Estimates, from a fitted model

Columns: ML-estimated index n; ML-estimated atomic volume [Å³]; ML-estimated point of fusion [kelvin]
DyPrO₃ = 2.1 14.85 2437
MgAg₄S₃ = 2.7 19.72 1187
H₆HgN₂Cl₂ = 1.7 12.53 509
RbHgCl₃ = 1.8 30.0 625
Pb₀.₆₂₁Cd₀.₃Sr₀.₀₀₅₅Ba₀.₀₇₃₅F₂ = 1.7 15.68 1005
Mg₂Ni₃Sb₄Se₃O₂₀ = 1.9 12.18 1398
LiBrO₃ = 1.7 13.27 567
ordered Ce₂SnTe₁.₅Se₃.₅ = 3.3 27.7 1476
Na2Ni2(SO4)3 (P213) = 1.6 11.44 1168
MgTm₂Te₄ = 2.8 32.9 1585
Ba2Tb2O5 = 2.0 17.75 2219
Ba₀.₅Tb₀.₅FeO₃ = 2.2 12.14 1715
NaLaO2 = 1.9 15.98 2023
Zn₀.₉₅₇Cd₀.₀₅Sb₀.₀₄₉Te₀.₉₄₅ = 2.8 28.5 1372
CsYO2 = 1.9 18.43 2031
K₂Li₄Be₂O₅ = 1.6 11.15 1298
Al0.32Fe0.68N = 3.5 10.64 1764
Mg₃Zr₃Ga₂O₁₂ (No. 230) = 1.9 11.27 2109
HoFe3(NdO3)4 = 2.3 12.40 2009
Ce3Zr6SO21 = 2.1 12.73 1954
Nb₀.₁₇N₀.₈₃BO₄ = 1.6 12.44 601
Ta₂BaO₆ = 2.1 13.71 2168
Rb₂FeH₈S₂O₁₂ (No. 14) = 1.5 11.82 631
Rb2FeBr6 = 2.2 31.1 743